Crystal	Symmetry	System	Functional	Result
ScIn₂Fe₂AgS₈	P1̄, no. 2	evaluated at temperature T = 300 K	ML-r²SCAN	isotope-pure lattice thermal conductivity (LTC) 1.55 W/m·K
Al₂Si₂Se₇	C2, no. 5	temperature: 300	ML-r²SCAN	directionally averaged lattice thermal conductivity κl at 300 K for a monoisotopic composition (Peierls–Boltzmann equation, r2SCAN) 4.6 W/m·K
MnHgCrF6	P-31c	at 300 K	ML-r²SCAN+U	isotope-pure lattice thermal conductivity (LTC) 1.35 W/m·K
GaSb3O6	Fmmm	-	ML-r²SCAN	directionally averaged lattice thermal conductivity κl at 300 K for a monoisotopic composition (Peierls–Boltzmann equation, r2SCAN) 2.18 W/m·K
SrP	Pbca, no. 61	evaluated at temperature T = 300 K	ML-r²SCAN+rVV10	isotope-pure lattice thermal conductivity (LTC) 3.6 W/m·K
Re2SeTe3	Imm2	-	ML-r²SCAN	directionally averaged lattice thermal conductivity κl at 300 K for a monoisotopic composition (Peierls–Boltzmann equation, r2SCAN) 10.4 W/m·K
AlIn3Ga12As16	Pm	at 300 K	ML-r²SCAN+rVV10	isotope-pure lattice thermal conductivity (LTC) 18.9 W/m·K
Cu₂BeGeS₄	I4̄2m, no. 121	evaluated at temperature T = 300 K	ML-r²SCAN	isotope-pure lattice thermal conductivity (LTC) 9.6 W/m·K